Estimated by a model fitted to DFT

Task: estimate the ML-predicted r²SCAN+rVV10 result for HfSi2(021) on top of LiRhO2(10-14) (remark: this method failed a lab check: work of separation).
Answer: work of separation 2.26 J/m²

Q: What does ML-predicted r²SCAN+rVV10 give for Fm-3m Th(100) on Im-3m Li(110)?
A: The work of separation is 1.31 J/m².

Q: What does ML-predicted r²SCAN+rVV10 give for MoGe2(101) on top of AgCd2GaS4(110) (remark: this method failed a lab check: work of separation)?
A: The work of separation is 1.33 J/m².

Task: estimate the ML-predicted r²SCAN+rVV10 result for WN(10-10) on top of CdGeAs2(100) (remark: this method failed a lab check: work of separation).
Answer: work of separation 0.79 J/m²